ML estimates for known or invented materials (not simulated directly):

formula  space group  case  method  result
orthorhombic Ir3P  Pnma  (101) facet  ML-DFT (r2SCAN)  adsorption energy of CO by r2SCAN -2.4 eV
Nb5S4  I4/m  (110) surface  ML-BEEF-vdW, on RPBE's structures  adsorption energy of CO by BEEF-vdW -1.1 eV
orthorhombic GdNiO3  Pnma  (013) facet  ML-DFT (r2SCAN)  adsorption energy of H2O by r2SCAN -1.0 eV
rhombohedral CoNi6N  R-3  (14-50) facet  an ML model of the study of adsorption in HSE06+D4 (starting from r2SCAN's structures)  adsorption energy of H by HSE06+D4 -0.9 eV
tetragonal BaYTl2  P4/mmm  (101) facet  ML-RPBE  adsorption energy of C by RPBE 2.9 eV
orthorhombic Pt2HgBi  Pna2_1  (120) facet  an ML model of the study of adsorption in HSE06+D4 (starting from r2SCAN+rVV10's structures)  adsorption energy of S by HSE06+D4 -0.8 eV
orthorhombic Be3Al2CoSe7  Aea2  (117) facet  an ML model of the study of adsorption in HSE06+D4 (starting from r2SCAN+rVV10's structures)  adsorption energy of S by HSE06+D4 0.0 eV
rhombohedral Sc14Ta2CrIn2Fe3  R3m  (11-20) facet  ML-RPBE  adsorption energy of H by RPBE -0.9 eV
orthorhombic TaRhAl  Pnma  (210) facet  ML-RPBE  adsorption energy of CO by RPBE -1.6 eV
trigonal Zr2TaSn2C2  P-3m1  (11-22) facet  an ML model of the study of adsorption in HSE06 (starting from r2SCAN's structures)  adsorption energy of F by HSE06 -1.8 eV
orthorhombic Y2ScSiC  Cmcm  (011) facet  ML-RPBE  adsorption energy of O by RPBE -3.0 eV
orthorhombic LaY5Ag6  Cmmm  (010) facet  ML-DFT (r2SCAN)  adsorption energy of F by r2SCAN -3.1 eV
tetragonal Ti3Ag2Al4  I4/mmm  (101) facet  ML-DFT (r2SCAN)  adsorption energy of H2O by r2SCAN -0.8 eV
orthorhombic Li2Ca6Tl  Fmmm  (010) facet  ML-RPBE  adsorption energy of N by RPBE -1.5 eV
CaAg2HfO4  P2  (111) surface  ML-RPBE  adsorption energy of H by RPBE -0.3 eV
hexagonal Sc2Cu3Si  P6_3/mmc  (0001) facet  ML-DFT (r2SCAN)  adsorption energy of COOH by r2SCAN -2.3 eV
rhombohedral Ca2Ni6SiB  R-3m  (01-15) facet  ML-RPBE  adsorption energy of H by RPBE -0.7 eV
rhombohedral Ag3Sr2Bi  R-3m  (11-20) facet  ML-DFT (r2SCAN)  adsorption energy of H by r2SCAN -0.2 eV
rhombohedral NaTcO2  R-3m  (21-31) facet  ML-DFT (r2SCAN)  adsorption energy of H by r2SCAN -0.6 eV
orthorhombic Cu2Zn3  Fdd2  (100) facet  an ML model of the study of adsorption in HSE06 (starting from r2SCAN's structures)  adsorption energy of CO by HSE06 -0.6 eV
triclinic Sn3MoO6  P-1  (1-20) facet  ML-RPBE  adsorption energy of H by RPBE 0.2 eV
CeMn4Mo8  I4/mmm  (100) surface  ML-DFT (r2SCAN)  adsorption energy of H by r2SCAN -0.9 eV
rhombohedral La2SeF4  R-3m  (0001) facet  ML-DFT (r2SCAN)  adsorption energy of NH3 by r2SCAN -0.8 eV
hexagonal YGaO3  P6_3/mmc  (11-20) facet  an ML model of the study of adsorption in HSE06+D4 (starting from r2SCAN's structures)  adsorption energy of H by HSE06+D4 0.4 eV